# Predictions of a model fitted to DFT for possibly hypothetical materials (not calculations)

[ML-r²SCAN+rVV10] As4Te3(100) slab (Pnma): surface energy = 0.18 J/m²
[ML-DFT (r2SCAN)] Hf2LaAs(111) slab (Cmcm): surface energy = 1.37 J/m²
[ML-DFT (r2SCAN)] BaCoTe3(10-10) slab (P6_3/mmc): surface energy = 0.24 J/m²
[ML-DFT (r2SCAN)] Sc4Ag3(101) slab (I4/mmm): surface energy = 1.39 J/m²
[ML-DFT (r2SCAN)] Sc4CS2 (Cmmm), (110) surface: surface energy = 1.23 J/m²
[ML-r²SCAN+rVV10] Li2In4BAs3Se4(31-1) slab (C2): surface energy = 0.61 J/m²
[ML-DFT (r2SCAN)] CeHf6Zr3Al2In8 (I4/mmm), (114) surface: surface energy = 1.51 J/m²
[ML-DFT (r2SCAN)] BaRh2 (Fd-3m), (111) surface: surface energy = 0.81 J/m²
[ML-DFT (r2SCAN)] Ti5Ni8Sn3 (R-3m), (10-11) surface: surface energy = 1.83 J/m²
[ML-DFT (r2SCAN)] V5Cu2Ni3P2Pd12 (P-4m2), (113) surface: surface energy = 1.72 J/m²
[ML-DFT (r2SCAN)] SrCa3Zn2 (P4mm), (101) surface: surface energy = 0.61 J/m²
[ML-r²SCAN+rVV10] yttrium monobismuthide(221) slab (Fm-3m): surface energy = 0.95 J/m²
[ML-r²SCAN+rVV10] ReFe15P64(101) slab (C2): surface energy = 1.59 J/m²
[ML-r²SCAN+rVV10] CsZnCl3 (Pm-3m), (310) surface: surface energy = 0.29 J/m²
[ML-DFT (r2SCAN)] Ni9La2O12(01-11) slab (P-3m1): surface energy = 1.07 J/m²
[ML-DFT (r2SCAN)] LiY2Mg2InB12 (Pmc21), (010) surface: surface energy = 1.63 J/m²